Formula; Space group; Method; Compression modulus [GPa]
Ni6Si5Y3; I4/mmm, tetragonal; ML-r²SCAN; 142
Co7F32Ni8Sr; P1, triclinic; ML-r2SCAN+U; 91
C12H14AgBr4O5; C2, monoclinic; ML-r2SCAN+rVV10; 14.5
Co3Ni2Pt2; C2/m; ML-r²SCAN; 219
Ni3Ta9Ti2U4; R3, rhombohedral; ML-r²SCAN; 156
TeTm7; P-3m1, trigonal; ML-r²SCAN; 49.5
MnN2Na2; Ibam, orthorhombic; ML-r²SCAN; 63
Bi2AlSe4Br; P-1; ML-r2SCAN+rVV10; 27.1
Ga8Mo3Sc3Si3Y6; Pmmm, orthorhombic; ML-r²SCAN; 98
AgZnAl; P-3m1; ML-r²SCAN; 96
As2Cu2Sr; C2/m, monoclinic; ML-r²SCAN; 71
Ca4MnN4; Pnma, orthorhombic; ML-r²SCAN; 83